Estimated by a model fitted to DFT

{"formula": "diamond cubic silicon", "sg": "Fd-3m", "case": "N–Mn complex (N_i–Mn_i)", "xc": "ML-DFT-HSE06", "complex binding energy (positive means attraction) for (Mn_i-N_i)[+] formed from Mn_i[+] + N_i[0] [eV]": 2.12}
{"formula": "hafnium oxide (HfO2)", "sg": "Pca21", "case": "O–Re complex (O_i–Re_Hf)", "xc": "ML-predicted DFT-HSE06", "complex binding energy (positive means attraction) for (Re_Hf-O_i)[3-] formed from Re_Hf[-] + O_i[2-] [eV]": 0}
{"formula": "rutile germanium dioxide", "sg": "P42/mnm", "case": "vacancy–Li complex (V_O–Li_Ge)", "xc": "surrogate DFT-HSE06", "complex binding energy (positive means attraction) for Fermi level in the middle of the gap [eV]": 3.4}
{"formula": "zinc-blende GaAs", "sg": "F-43m", "case": "Zn on Ga's site next to interstitial F", "xc": "surrogate DFT-HSE06", "complex binding energy (positive means attraction) for (Zn_Ga-F_i)[2-] formed from Zn_Ga[-] + F_i[-] [eV]": -0.35}
{"formula": "alpha-quartz silica", "sg": "P3221", "case": "Y–B complex (Y_Si–B_Si)", "xc": "ML-estimated DFT-HSE06", "complex binding energy (positive means attraction) for (B_Si-Y_Si)[0] formed from B_Si[0] + Y_Si[0] [eV]": 1.8}
{"formula": "alpha-alumina", "sg": "R-3c", "case": "aluminum divacancy (V_Al–V_Al)", "xc": "surrogate DFT-HSE06", "complex binding energy (positive means attraction) for (V_Al-V_Al)[6-] formed from V_Al[3-] + V_Al[3-] [eV]": -2.18}
{"formula": "hexagonal lanthanum oxide", "case": "F–Sn complex (F_i–Sn_La)", "xc": "estimated DFT-HSE06", "complex binding energy (positive means attraction) for (Sn_La-F_i)[2-] formed from Sn_La[-] + F_i[-] [eV]": 0.25}